Surrogate-model predictions

Crystal & Theory & Remark & W_sep [J m⁻²] \\
\hline
Mg4Nb2O9(0001) with an In(101) overlayer & surrogate r2SCAN+rVV10 & this method failed a lab check: work of separation & 0.61 \\
P-3m1 Ni2In3(10-10) on Pm-3m NiAl(110) & surrogate r2SCAN+rVV10 & - & 2.42 \\
Hf(0001) on top of fluorite-structured CaF2(111) & surrogate r2SCAN+rVV10 & this method failed a lab check: a work of adhesion's change between two substrates & 0.68 \\
P63/mmc Os(10-10) on Cmcm ZrSi2(010) & surrogate r2SCAN+rVV10 & - & 4.83 \\
Bi2O2Se(103) with a V8N(100) overlayer & surrogate r2SCAN+rVV10 & this method failed a lab check: work of separation & 3.34 \\
RbSmO2(0001) with an AlB2(0001) overlayer & surrogate r2SCAN+rVV10 & this method failed a lab check: work of separation & 0.54 \\
Pmmn Cu3Ge(001) on Im-3m Na(100) & surrogate r2SCAN+rVV10 & - & 1.29 \\
P-4m2 CdZnTe2(001) [zincblende (100)] on Pnma CuSbS2(001) & surrogate r2SCAN+rVV10 & - & 0.48 \\
Sc(0001) on top of rock salt-structured VC(001) & surrogate r2SCAN+rVV10 & this method has passed no lab check, and failed one on pairs that react & 3.58 \\
NbO(100) with a LaPd3(111) overlayer & surrogate r2SCAN+rVV10 & - & 2.91 \\
Fm-3m Ag(111) on Cmcm ZrSi2(001) & surrogate r2SCAN+rVV10 & - & 1.99 \\
ScAlN2(110) [wurtzite (10-10)] with a MoC(10-10) overlayer & surrogate r2SCAN+rVV10 & this method failed a lab check: work of separation & 1.98 \\
P63/mmc Os(10-11) on Pm-3m Sr3SnO(110) & surrogate r2SCAN+rVV10 & - & 1.81 \\
R-3m PdCoO2(01-12) on P63/mmc V2GaC(0001) & surrogate r2SCAN+rVV10 & - & 4.4 \\
P63/mcm Zr5Si3(0001) on I222 Ag2BaSnS4(100) & surrogate r2SCAN+rVV10 & this method failed a lab check: work of separation & 2.46 \\
NbRh3(110) with a Ni3S2(10-11) overlayer & surrogate r2SCAN+rVV10 & - & 2.83 \\
KPrO2(10-14) with a GaP(110) overlayer & surrogate r2SCAN+rVV10 & - & 0.58 \\
ErAs(100) with a Pt3Ge(101) overlayer & surrogate r2SCAN+rVV10 & - & 2.24 \\
BiF3(100) with a PbS(100) overlayer & surrogate r2SCAN+rVV10 & - & 0.5 \\
rhombohedral LaAlO3(0001) with a PbI2(0001) [4H polytype] overlayer & surrogate r2SCAN+rVV10 & - & 0.3 \\
YPt2(110) with a Ti2AlC(0001) overlayer & surrogate r2SCAN+rVV10 & - & 4.32 \\
TaN(11-20) [P-62m] with a Ni3P(100) overlayer & surrogate r2SCAN+rVV10 & - & 2.3 \\
In6S7(001) with a NbGa3(112) overlayer & surrogate r2SCAN+rVV10 & this method failed a lab check: work of separation & 1.04 \\
PdHg(101) with a TaC(100) overlayer & surrogate r2SCAN+rVV10 & - & 2.01 \\
Mg2Si(110) with an YPO4(100) overlayer & surrogate r2SCAN+rVV10 & - & 1.27 \\
P63/mmc Os(10-11) on P6/mmm BaAg5(11-21) & surrogate r2SCAN+rVV10 & - & 2.93 \\
CuInSe2(101) with a Ba2HfS4(110) overlayer & surrogate r2SCAN+rVV10 & - & 0.73 \\
HfPdSn(110) with a Th(110) overlayer & surrogate r2SCAN+rVV10 & this method failed a lab check: work of separation & 2.72 \\
Ca2Pt3O8(0001) with a LaPt2(111) overlayer & surrogate r2SCAN+rVV10 & this method failed a lab check: work of separation & 2.52 \\
KNdS2(0001) with a BaMg2P2(0001) overlayer & surrogate r2SCAN+rVV10 & - & 0.37 \\
MgTi2O5(110) with a TmTl(100) overlayer & surrogate r2SCAN+rVV10 & this method failed a lab check: work of separation & 2.47 \\
P4/mmm FePd(101) on I4/mcm TiSb2(101) & surrogate r2SCAN+rVV10 & - & 2.44 \\